Machine-learning estimates, not calculations

When a Hf vacancy complexed with Ag substituting for Hf (V_Hf–Ag_Hf) in m-HfO₂ is calculated with ML-estimated HSE06 (remark: shallow levels aren't counted), the (0/−1) defect level above the top of the valence band is 0.92 eV. When Sn substituting for Zr complexed with Cl substituting for O (Sn_Zr–Cl_O) in baddeleyite (ZrO₂) is calculated with ML-predicted HSE06, the complex binding energy ((Cl_O–Sn_Zr)••• from Cl_O••• + Sn_Zr×, isolated defects minus complex) is 0.29 eV. When interstitial Ga complexed with Hf substituting for Ga (Gaᵢ–Hf_Ga) in zinc-blende GaAs [F4̄3m] is calculated with ML-estimated HSE06 (remark: shallow levels aren't counted), the (+4/+2) defect level above the top of the valence band is 0.05 eV. When Mg interstitial migration in diamond-cubic Ge [Fd3̄m] (neutral charge state) is calculated with surrogate r²SCAN, the migration barrier is 1.12 eV. We ran estimated HSE06 on an interstitial Cr atom complexed with Cu substituting for Al (Crᵢ–Cu_Al) in α-Al₂O₃ (remark: shallow levels aren't counted) and found that its (−1/−2) defect level above the top of the valence band is 6.32 eV. We ran surrogate HSE06 on an interstitial F atom complexed with Ca substituting for Ge (Fᵢ–Ca_Ge) in alpha-quartz GeO₂ [P3₁21] and found that its complex binding energy (neutral defects, isolated defects minus complex) is 1.59 eV. When Ga interstitial migration in zircon-type ZrSiO₄ [I4₁/amd] (1+ charge state) is calculated with ML-HSE06, the migration barrier is 0.24 eV. When an interstitial H atom complexed with Ca substituting for Si (Hᵢ–Ca_Si) in sinoite (Si₂N₂O) is calculated with ML-HSE06, the complex binding energy (neutral defects, isolated defects minus complex) is 5.07 eV. We ran ML-estimated r²SCAN on P interstitial migration in β-Ga₂O₃ [C2/m] (1+ charge state) and found that its migration barrier is 0.93 eV. When an interstitial Li atom complexed with an O vacancy (Liᵢ–V_O) in low quartz (SiO₂) is calculated with ML-HSE06 (remark: shallow levels aren't counted), the (+3/+1) defect level above the top of the valence band is 1.69 eV. We ran ML-HSE06 on C on O's site next to Mn on Zr's site in HfZrO4 [Pc] (an ordered alloy) and found that its complex binding energy ((C_O–Mn_Zr)′′′′ from C_O′′ + Mn_Zr′′, isolated defects minus complex) is -0.62 eV. We ran ML-predicted r²SCAN on vacancy-mediated Nb diffusion on the Si sublattice in 3C-SiC [F4̄3m] (neutral charge state) and found that its migration barrier is 5.08 eV. When P on Si's site next to interstitial Si in diamond cubic Si [Fd-3m] is calculated with ML-HSE06, the complex binding energy ((P_Si–Siᵢ)× from P_Si• + Siᵢ′, isolated defects minus complex) is 1.2 eV. We ran ML-estimated HSE06 on N on O's site next to Zr on Cu's site in Cu2O [Pn-3m] and found that its complex binding energy ((N_O–Zr_Cu)• from N_O× + Zr_Cu•, isolated defects minus complex) is 0.46 eV. When an interstitial O atom complexed with O substituting for N (Oᵢ–O_N) in hexagonal GaN is calculated with ML-HSE06, the complex binding energy ((O_N–Oᵢ)′ from O_N• + Oᵢ′′, isolated defects minus complex) is 2.2 eV. We ran surrogate HSE06 on Be on Si's site next to F on Si's site in zinc-blende SiGe [F-43m] (an ordered alloy) and found that its complex binding energy ((Be_Si–F_Si)• from Be_Si′′ + F_Si•••, isolated defects minus complex) is 1.71 eV. When P substituting for O complexed with La on the O site (P_O–La_O) in hexagonal La₂O₃ [P3̄m1] is calculated with ML-predicted HSE06 (remark: shallow levels aren't counted), the (+2/0) defect level above the top of the valence band is 3.31 eV. We ran estimated HSE06 on an interstitial vanadium atom complexed with Ga substituting for Si in beta-Si₃N₄ and found that its complex binding energy (Fermi energy at the conduction band edge, isolated defects minus complex) is -0.5 eV. We ran ML-HSE06 on a Sc vacancy complexed with B substituting for Sc (V_Sc–B_Sc) in bixbyite Sc₂O₃ (remark: shallow levels aren't counted) and found that its (0/−1) defect level above the top of the valence band is 1.84 eV. When Zr substituting for Al complexed with Ga substituting for N (Zr_Al–Ga_N) in w-AlN is calculated with estimated HSE06, the complex binding energy ((Ga_N–Zr_Al)••••• from Ga_N•••• + Zr_Al•, isolated defects minus complex) is -1.32 eV. We ran ML-predicted HSE06 on Ge substituting for In complexed with Cl substituting for P (Ge_In–Cl_P) in cubic InP [F4̄3m] (remark: shallow levels aren't counted) and found that its (+3/+2) defect level above the top of the valence band is 0.44 eV. When Na interstitial migration in zinc-blende GaP [F4̄3m] (1+ charge state) is calculated with ML-HSE06, the migration barrier is 1.07 eV. We ran surrogate HSE06 on an interstitial O atom complexed with Mg substituting for Ga (Oᵢ–Mg_Ga) in zinc-blende GaSb [F4̄3m] and found that its complex binding energy ((Mg_Ga–Oᵢ)′ from Mg_Ga′ + Oᵢ×, isolated defects minus complex) is 0.27 eV. We ran estimated r²SCAN on In migration by the vacancy mechanism in Ta [Im-3m] (bcc, on Ta's site, paired with a vacancy of Ta) and found that its migration barrier is 0.95 eV.